Estimates, from a fitted model

Columns: ML-estimated melting temperature [K]; ML-estimated formation enthalpy per atom [eV/at.]
Li8GeS6 = 1241 -1.3
Cu3Rh5 = 1573 0.03
W5P3 = 2213 -0.29
ReSeO5 = 672 -1.3
BaSb3 = 1081 -0.62
La0.02Lu0.98Te = 2081 -1.5
Li6Rb2Nb2O9 = 1338 -2.5
BiTe2 = 845 -0.11
Gd8Cr2O15 = 2500 -3.5
BrO = 270 -0.07
Ho26Rh8In9 = 1322 -0.69
K3CeBr6 = 910 -2.1
FePb4O2F7 = 948 -2.1
AlH9C3 = 304 -0.14
YbCu5Ag3 = 1143 -0.11
LiNa2Sb = 1011 -0.59